Rough figures, taken from calculations and perturbed at random.

The entry for Hf in Ag at 800 K records the approximate r2SCAN segregation energy at the deepest site as -0.21 eV.
The approximate r2SCAN number for the free energy of segregation to grain boundaries of the Ag host with Al solute at T = 450 K is -0.26 eV.
For substitutional Mg on the Hf site complexed with substitutional W on the Hf site in monoclinic hafnium(IV) oxide (P2₁/c), the binding energy (positive if they attract) (between neutral defects) at the approximate HSE06 level of theory is about 4.27 eV.
System: Na on Cd's site next to interstitial H in zinc-blende CdTe (F-43m); functional: approximate HSE06; binding energy (positive if they attract) (between neutral defects): about 2.2 eV.
For the electron barrier from the first layer into the second for the Ge₁₋ₓSnₓ (x = 0.03125)/In₀.₄₃₇₅Al₀.₅₆₂₅As₀.₃₇₅P₀.₆₂₅ interface (substrate: Ge(110)) (remark: this method failed a lab check: barrier for electrons), the approximate HSE06+SOC value is about 0.0 eV.
What does approximate r2SCAN+rVV10 with HSE06 band edges give for the electron barrier from the lower sheet into the upper of the 2D heterostructure HfNCl/BiITe? 0.8 eV.
For the electron barrier from the lower sheet into the upper for the 2D heterostructure BiOCl/ZrSeS, the approximate r2SCAN+rVV10 with HSE06 band edges value is 0.34 eV.
With the approximate HSE06 functional, the binding energy (positive if they attract) (F_C(+1) + v_C(-1) → F_C–v_C(0)) for F on C's site next to a vacancy of C in 4H-SiC (P63mc) works out to about 2.33 eV.
The approximate r2SCAN result for the free energy of segregation to grain boundaries of the Ta host with Ir solute at T = 550 K is -0.1 eV.
Approximate r2SCAN puts the segregation energy at the deepest site for the Rh host with C solute at T = 550 K at -1.1 eV.
For the migration barrier (within the (0 0 1) plane) for interstitial Ni diffusion in lithium metatantalate (R3c, rhombohedral, doubly positive, unpaired electrons: 2), the approximate r2SCAN value is about 1.79 eV.
The approximate HSE06 data give the metastable transition level above valence band (-1/-2) for substitutional B on the Be site complexed with an O vacancy defect in wurtzite beryllium monoxide (remark: B_Be–v_O can rearrange into a lower defect) as about 8.8 eV.
With the approximate HSE06 functional, the migration barrier (in all three dimensions) for interstitial C diffusion in aluminium nitride (P6₃mc, wurtzite, doubly negative) (remark: In r2SCAN a form with the displaced host atom further from the guest, or the host further rearranged, lies up to 0.1 eV below the lowest compact form) works out to about 2.13 eV.
Here the electron barrier from the first layer into the second for the Al₀.₃₁₂₅Ga₀.₆₈₇₅As₀.₅₆₂₅P₀.₄₃₇₅/InₓAl₁₋ₓP (x = 0.4375) interface (substrate: GaAs(001)) is given by approximate HSE06+SOC as -0.15 eV.
